Estimates from a network trained on simulations for possibly hypothetical materials:

Crystal, Theory, Remark, Valence band offset of the first layer with respect to the second layer [eV]
"Si₁₋ₓGeₓ (x = 0.40625)/Al₀.₅Ga₀.₅As₀.₄₃₇₅Sb₀.₅₆₂₅ heterostructure, pseudomorphic on Ge(110)", ML-HSE06+SOC, this method failed a lab check, -0.32
"InₓGa₁₋ₓAs (x = 0.5625)/aluminum phosphide heterostructure, pseudomorphic on InP(001)", ML-HSE06+SOC, this method failed a lab check, 0.64
"Al₀.₀₆₂₅Ga₀.₉₃₇₅As₀.₅₆₂₅Sb₀.₄₃₇₅/Al₀.₂₅Ga₀.₇₅As₀.₀₆₂₅Sb₀.₉₃₇₅ heterostructure, pseudomorphic on InP(001)", ML-HSE06+SOC, this method failed a lab check, -0.36
"In₀.₁₈₇₅Al₀.₈₁₂₅As₀.₈₇₅Sb₀.₁₂₅/AlAs₁₋ₓPₓ (x = 0.4375) heterostructure, pseudomorphic on GaAs(001)", ML-HSE06+SOC, this method failed a lab check, 0.61
MgSe0.0625Te0.9375/Hg0.1875Cd0.8125Te on ZnTe(001), ML-HSE06+SOC, this method failed a lab check, -0.89
"Ge₁₋ₓSnₓ (x = 0.09375)/InₓGa₁₋ₓP (x = 0.125) heterostructure, pseudomorphic on GaAs(110)", ML-HSE06+SOC, this method failed a lab check, 1.12
In0.6875Ga0.3125As/InSb on GaSb(001), ML-HSE06+SOC, this method failed a lab check, -0.78
"aluminum antimonide/In₀.₅₆₂₅Al₀.₃₁₂₅Ga₀.₁₂₅Sb heterostructure, pseudomorphic on In₀.₈₁₂₅Al₀.₁₈₇₅Sb(001)", ML-HSE06+SOC, this method failed a lab check, -0.16
"indium phosphide/AlAs₁₋ₓSbₓ (x = 0.3125) heterostructure, pseudomorphic on Al₀.₀₆₂₅Ga₀.₉₃₇₅As(001)", ML-HSE06+SOC, this method failed a lab check, -0.38
Si0.0625Ge0.9375/In0.1875Ga0.8125As0.3125P0.6875 on ZnSe(001), ML-HSE06+SOC, this method failed a lab check, 0.80
"AlₓGa₁₋ₓSb (x = 0.8125)/InₓGa₁₋ₓSb (x = 0.125) heterostructure, pseudomorphic on GaSb(001)", ML-HSE06+SOC, this method failed a lab check, -0.40
Zn0.5Cd0.5Te/Al0.8125Ga0.1875Sb on InAs(110), ML-HSE06+SOC, this method failed a lab check, -0.39
"Al₀.₃₁₂₅Ga₀.₆₈₇₅As₀.₈₇₅P₀.₁₂₅/Zn₀.₆₂₅Cd₀.₃₇₅S₀.₈₁₂₅Se₀.₁₈₇₅ heterostructure, pseudomorphic on GaAs(110)", ML-HSE06+SOC, this method failed a lab check, 1.20
"AlP₁₋ₓSbₓ (x = 0.4375)/AlₓGa₁₋ₓAs (x = 0.4375) heterostructure, pseudomorphic on InP(001)", ML-HSE06+SOC, this method failed a lab check, -0.05
Si/ZnS0.6875Se0.3125 on Ge(110), ML-HSE06+SOC, this method failed a lab check, 1.16
"Zn₀.₁₂₅Cd₀.₈₇₅S₀.₂₅Se₀.₇₅/ZnSe₁₋ₓTeₓ (x = 0.875) heterostructure, pseudomorphic on InAs₀.₅₆₂₅P₀.₄₃₇₅(001)", ML-HSE06+SOC, this method failed a lab check, -0.87